Machine-learning estimates, not calculations

crystal & symmetry & case & theory & remark & result \\
\hline
wurtzite AlN & P63mc & Ge_Al substitution next to antimony on the aluminum site & ML-estimated HSE06 & - & reaction energy gain for Ge_Al(+1) + Sb_Al(0) → Ge_Al–Sb_Al(+1) 0.17 eV \\
o-HfO2 & Pca21 & N occupying one O site with the As_O substitutional defect as its nearest neighbour & ML-predicted HSE06 & shallow levels aren't counted & thermodynamic +2/0 level above the valence band 2.61 eV \\
monoclinic ZrO2 & - & Ge replacing a Zr atom paired with Re replacing a Zr atom & estimated HSE06 & shallow levels aren't counted & position of the -2/-3 level above the VBM 5.01 eV \\
zinc-blende InP & - & 0 state of W on the In site paired with a In vacancy & surrogate r2SCAN & - & migration barrier 2.24 eV \\